{"compound": "Al3RuO6", "space_group": "Ia-3", "method": "ML-r²SCAN+U", "magnetisation [T]": 0.022}
{"compound": "Sr2RhCuIn4", "space_group": "Amm2", "method": "ML-DFT (r2SCAN)", "resistivity times mean free path along best axis [×10⁻¹⁶ Ω m²]": 16.3}
{"compound": "Ba2(CN2)Cl2", "space_group": "C2/m", "system": "at 300 K", "method": "ML-DFT (r2SCAN)", "four phonon percent of heat carrying phonons scattering": 15.3}
{"compound": "amorphous YNbLaAlOx (Y:Nb:La:Al = 41:24:18:17)", "method": "ML-r²SCAN with HSE06's shift", "remark": "a learned potential made the glass; this method failed a lab check", "refractive index at 633 nm": 2.028}
{"compound": "GdLuO3", "space_group": "R-3", "method": "ML-DFT (r2SCAN)", "highest polar longitudinal frequency [cm-1]": 596}
{"compound": "LaZr3Co", "space_group": "P21/m", "method": "ML-DFT (r2SCAN)", "net magnetic moment [μB per atom]": 0.001}
{"compound": "KNaYPuO6", "space_group": "P-1", "method": "ML-r²SCAN+rVV10", "vibrational free energy (1000 K) [meV/atom]": -271}
{"compound": "Sb4Te2Se", "space_group": "R-3m", "method": "ML-r²SCAN+rVV10", "interband ε2 (1.5 eV)": 34.3}
{"compound": "Ta2Ti9Re10Rh9", "space_group": "Cmcm", "method": "ML-DFT (r2SCAN)", "magnetisation [T]": 0.014}
{"compound": "Te2SO7", "space_group": "Pmn21", "system": "temperature: 300 K", "method": "ML-r²SCAN+rVV10", "four phonon percent of heat carrying phonons scattering": 13.9}
{"compound": "Al10Ni9Ir15Pt6", "space_group": "Amm2", "method": "ML-DFT (r2SCAN)", "lowest plasma frequency [eV]": 2.08}
{"compound": "SrMgF5", "space_group": "C2/c", "method": "ML-r²SCAN shifted to the HSE06 gap", "direct absorption at 589 nm [per μm]": 0.3}
{"compound": "Co2LaMn2O7", "space_group": "I4mm", "method": "ML-r²SCAN+U", "rms Fermi velocity [×10⁵ m/s]": 4.18}
{"compound": "ZrAuGaTi", "space_group": "Pmmm", "method": "ML-DFT (r2SCAN)", "permittivity at 633 nm (ε1)": -0.4}
{"compound": "LaYNi16", "space_group": "P-421m", "method": "ML-DFT (r2SCAN)", "net magnetic moment [μB per atom]": 0.471}
{"compound": "CeCu2Ge2", "space_group": "I4/mmm", "method": "ML-DFT (r2SCAN)", "magnetisation [T]": 0.006}